Surrogate-model predictions

Q: What does estimated r2SCAN+rVV10 give for P$\bar{6}$m2 WN(10$\bar{1}$0) grown on I4/m Ti$_4$O$_5$(001)?
A: The interfacial work of separation is 2.95 J/m^2.

Task: estimate the estimated r2SCAN+rVV10 result for I4/mmm Gd2BiO2(101) on P-6m2 NbN(10-10).
Answer: interfacial work of separation 1.41 J/m^2

Q: What does estimated r2SCAN+rVV10 give for Pm$\bar{3}$m MgAu(110) grown on R$\bar{3}$c AlF$_3$(01$\bar{1}$2) (remark: this method failed a lab check: work of separation)?
A: The interfacial work of separation is 0.72 J/m^2.

Q: What does estimated r2SCAN+rVV10 give for I4/mmm TaNi$_2$(001) grown on Fm$\bar{3}$m Na$_2$S(111) (remark: this method failed a lab check: work of separation)?
A: The interfacial work of separation is 0.81 J/m^2.

Task: estimate the estimated r2SCAN+rVV10 result for C2/m CuAl(11-2) on Fd-3m Ti2C(110).
Answer: interfacial work of separation 4.04 J/m^2

Q: What does estimated r2SCAN+rVV10 give for Fm$\bar{3}$m PbSe(100) grown on P6$_3$/mmc BN(0001)?
A: The interfacial work of separation is 0.34 J/m^2.

Task: estimate the estimated r2SCAN+rVV10 result for I4/mmm In(101) grown on P4$_2$/mnm MnO$_2$(100) (remark: this method failed a lab check: work of separation).
Answer: interfacial work of separation 1.32 J/m^2

Q: What does estimated r2SCAN+rVV10 give for R$\bar{3}$m Sb(0001) grown on Imm2 Cu$_2$SnTe$_3$(101)?
A: The interfacial work of separation is 0.5 J/m^2.

Q: What does estimated r2SCAN+rVV10 give for P-6m2 ZrTe(11-20) on R-3m Bi(0001)?
A: The interfacial work of separation is 0.7 J/m^2.

Task: estimate the estimated r2SCAN+rVV10 result for P6$_3$/mmc Ru(10$\bar{1}$1) grown on C2/m CuAl(10$\bar{1}$).
Answer: interfacial work of separation 4.37 J/m^2

Q: What does estimated r2SCAN+rVV10 give for Fm$\bar{3}$m Li$_2$Se(111) grown on Pna2$_1$ MgSiN$_2$(010)?
A: The interfacial work of separation is 1.01 J/m^2.

Task: estimate the estimated r2SCAN+rVV10 result for P2/c ScTaO$_4$(110) grown on P4/nmm LiOH(001).
Answer: interfacial work of separation 0.55 J/m^2

Q: What does estimated r2SCAN+rVV10 give for P-3m1 SiTe2(0001) on Fm-3m Co2MnSi(111)?
A: The interfacial work of separation is 3.11 J/m^2.

Task: estimate the estimated r2SCAN+rVV10 result for Fm$\bar{3}$m CoO(100) grown on P$\bar{3}$m1 HfSe$_2$(0001).
Answer: interfacial work of separation 0.67 J/m^2

Task: estimate the estimated r2SCAN+rVV10 result for Pnma Ir$_2$Si(001) grown on C2/c Pd$_5$B$_2$(100).
Answer: interfacial work of separation 3.24 J/m^2

Task: estimate the estimated r2SCAN+rVV10 result for Fm$\bar{3}$m Xe(111) grown on Fm$\bar{3}$m MnO(100).
Answer: interfacial work of separation 0.3 J/m^2

Q: What does estimated r2SCAN+rVV10 give for Pm$\bar{3}$n Mo$_3$Si(100) grown on Pca2$_1$ ZrO$_2$(110) (remark: this method failed a lab check: work of separation)?
A: The interfacial work of separation is 2.39 J/m^2.

Task: estimate the estimated r2SCAN+rVV10 result for Im$\bar{3}$m V(110) grown on P6$_3$/mcm Y$_5$Ge$_3$(0001).
Answer: interfacial work of separation 2.95 J/m^2

Task: estimate the estimated r2SCAN+rVV10 result for Im-3m V(110) on Fm-3m Pt(111).
Answer: interfacial work of separation 6.67 J/m^2

Q: What does estimated r2SCAN+rVV10 give for Im$\bar{3}$m Ta(110) grown on Pnnm InS(100) (remark: this method failed a lab check: work of separation)?
A: The interfacial work of separation is 2.9 J/m^2.

Q: What does estimated r2SCAN+rVV10 give for Pm$\bar{3}$m ZrIr$_3$(110) grown on Pn$\bar{3}$m SiC$_2$N$_4$(100) (remark: this method failed a lab check: work of separation)?
A: The interfacial work of separation is 1.27 J/m^2.

Task: estimate the estimated r2SCAN+rVV10 result for P-62m TaN(10-10) on Pnma BaI2(101) (remark: this method failed a lab check: work of separation).
Answer: interfacial work of separation 1.2 J/m^2

Task: estimate the estimated r2SCAN+rVV10 result for Pm$\bar{3}$m TbZn(110) grown on Pm$\bar{3}$m KTaO$_3$(110) (remark: this method failed a lab check: work of separation).
Answer: interfacial work of separation 1.71 J/m^2

Task: estimate the estimated r2SCAN+rVV10 result for Pnnm RuP2(010) on P2/c InNbO4(010).
Answer: interfacial work of separation 1.31 J/m^2